Machine-learning estimates, not calculations

Q: What does estimated r2SCAN+rVV10 give for a BaNbO3(100)/Pt2B(0001) junction?
A: The work of separation is 2.37 J/m².

Q: What does estimated r2SCAN+rVV10 give for P63/mcm Zr5Al3C(10-11) on Pnnm CaCl2(110) (remark: this method failed a lab check: work of separation)?
A: The work of separation is 0.84 J/m².

Task: estimate the estimated r2SCAN+rVV10 result for a BaF2(111)/Mg3Sb2(0001) junction.
Answer: work of separation 1.21 J/m²

Q: What does estimated r2SCAN+rVV10 give for P63/mmc Ta2GaC(0001) on Pm-3m CsHgF3(100) (remark: this method failed a lab check: work of separation)?
A: The work of separation is 4.18 J/m².